Estimated by a model fitted to DFT

At the estimated r2SCAN+rVV10 level, Fm-3m Ni(100) on I4/mmm Ca2ZnN2(001) (remark: this method failed a lab check: work of separation) shows a W_sep of 1.12 J m-2.